# A fitted model's guesses for real and hypothetical materials (not first-principles results)

| formula | method | remark | n-type Schottky barrier height [eV] |
|---|---|---|---|
| tetragonal CuAlTe₂(001) with a hexagonal WC(10-10) overlayer | ML-r2SCAN+rVV10 with HSE06 band edges | this method failed a lab check | 1.55 |